Neural-network predictions for known or invented materials.

formula, space group, case, functional, remark, result
Cr2Se3 in bilayer form, -, -, ML-r2SCAN+rVV10, this method failed a lab check, work of separation 0.344 J m-2
monoclinic Sc2Te2S, #12, "neutral vacancy on the sulfur sublattice, S-rich", ML-r2SCAN meta-GGA, -, energy of formation 4.41 eV
Cu3Au(111) on MnP-type IrSi(010), -, -, ML-r2SCAN+rVV10, this method failed a lab check, work of separation 3.16 J m-2
Cs2KBiF6, Fm-3m, -, "ML-HSE06 with spin-orbit coupling where it matters, averaged at 300 K", -, direction-averaged hole mass from HSE06 2.77 mₑ